Estimates for ideal, clean interfaces

1. film of HfMo2(111) on Pt3Si(110): surrogate r2SCAN+rVV10 work of separation 5.5 J/m²
2. Pnnm Zr2Se(010) on P-3m1 Li2CeN2(0001): surrogate r2SCAN+rVV10 (remark: this method failed a lab check: work of separation) work of separation 1.6 J/m²
3. film of FeRh(110) on ScB12(110): surrogate r2SCAN+rVV10 work of separation 4.5 J/m²
4. film of Sr4P2O(001) on AgI(100): surrogate r2SCAN+rVV10 work of separation 0.9 J/m²
5. P-4m2 AlInP2(112) [zincblende (110)] on Pm-3m KMgF3(100): surrogate r2SCAN+rVV10 work of separation 0.6 J/m²
6. film of NbTe2(10-1) on Ca2Ge(001): surrogate r2SCAN+rVV10 (remark: this method failed a lab check: work of separation) work of separation 0.9 J/m²
7. film of BaNbO3(100) on Ta(111): surrogate r2SCAN+rVV10 work of separation 3.2 J/m²
8. P4/mbm Ta3B2(100) on Pm-3m CsAu(110): surrogate r2SCAN+rVV10 (remark: this method failed a lab check: work of separation) work of separation 1.5 J/m²
9. Fm-3m YPo(100) on I41md TaP(001): surrogate r2SCAN+rVV10 work of separation 2.1 J/m²
10. film of VTc(110) on Ba2BiSbO6(11-20): surrogate r2SCAN+rVV10 (remark: this method failed a lab check: work of separation) work of separation 3 J/m²
11. I-4 Ni3P(100) on Fm-3m Li2Se(110): surrogate r2SCAN+rVV10 (remark: this method failed a lab check: work of separation) work of separation 1.1 J/m²
12. CuPd(110) bonded to SrF2(111): surrogate r2SCAN+rVV10 (remark: this method failed a lab check: a work of adhesion's change between two substrates) work of separation 0.6 J/m²